Estimated by a model fitted to DFT

| Crystal | Method | Remark | Work of separation [J/m²] |
|---|---|---|---|
| α-V3S(110) deposited on monoclinic HgCdO2(100) | surrogate r²SCAN+rVV10 | this method failed a lab check: work of separation | 2.87 |
| C15 YNi2(100) deposited on hcp thallium(0001) | surrogate r²SCAN+rVV10 | - | 1.91 |
| tetragonal zirconium trialuminide (001) deposited on cubic cadmium selenide (100) | surrogate r²SCAN+rVV10 | this method failed a lab check: work of separation | 1.34 |
| bcc vanadium(100) deposited on cubic calcium oxide (100) | surrogate r²SCAN+rVV10 | this method failed a lab check: work of separation | 1.52 |
| Co(0001) on LaScO3(001) (orthorhombic perovskite structure) | surrogate r²SCAN+rVV10 | this method failed a lab check: a work of adhesion's change between two substrates | 1.54 |
| cubic Ca3SnO(100) deposited on anti-Ruddlesden–Popper Ca4Bi2O(001) | surrogate r²SCAN+rVV10 | - | 0.85 |
| Pbam PbZrO3(001) on Pa-3 PtAs2(100) | surrogate r²SCAN+rVV10 | - | 1 |
| trigonal discandium carbide (01-11) deposited on orthorhombic ruthenium diboride (110) | surrogate r²SCAN+rVV10 | - | 4.09 |